Surrogate-model predictions

Crystal	Functional	Interface separation energy [J m⁻²]
hexagonal TaS2(0001)/hexagonal Zr(10-11)	ML-r2SCAN+rVV10	4